# Neural-network predictions for possibly hypothetical materials

ML-DFT-r2SCAN run on MgRu3B4 (space group Cmcm) finished: E_form = -0.32 eV per atom
ML-DFT-r2SCAN run on RuNiAs2 (space group P63/mmc) finished: E_form = -0.25 eV per atom
ML-r2SCAN+rVV10 run on AsP3N4O4F24 (space group P21) finished: E_form = -2.03 eV per atom
ML-r2SCAN+rVV10 run on PbSnSe2 (space group Pm) finished: E_form = -0.53 eV per atom
ML-DFT-r2SCAN run on TaNi13Ge2Pd2Pt2 (space group P6_3/mmc) finished: E_form = -0.18 eV per atom
ML-r2SCAN+rVV10 run on SrMgTe2 (space group Pnma) finished: E_form = -1.46 eV per atom
ML-r2SCAN+rVV10 run on TaSb2Se2O2 (space group P4/mmm) finished: E_form = -1.15 eV per atom
ML-DFT-r2SCAN run on BaTeBi (space group P4/nmm) finished: E_form = -1.19 eV per atom
ML-r2SCAN+rVV10 run on Rb3Hf8Zr4Ge12S12 (space group P2_1/m) finished: E_form = -1.27 eV per atom
ML-r2SCAN+D4 run on Pb19S25 (space group Amm2) finished: E_form = -0.51 eV per atom
ML-r2SCAN+rVV10 run on AgIn3Te5 (space group R3) finished: E_form = -0.36 eV per atom
ML-r2SCAN+rVV10 run on BaP5 (space group P2_1/m) finished: E_form = -0.54 eV per atom
ML-DFT-r2SCAN run on LaCo4Si4 (space group I4/m) finished: E_form = -0.49 eV per atom
ML-DFT-r2SCAN run on ScAl2IrO6 (space group P2/m) finished: E_form = -2.74 eV per atom
ML-DFT-r2SCAN run on SiBCP (space group R3m) finished: E_form = -0.26 eV per atom
ML-DFT-r2SCAN run on RbNa2CuO2 (space group I4mm) finished: E_form = -1.21 eV per atom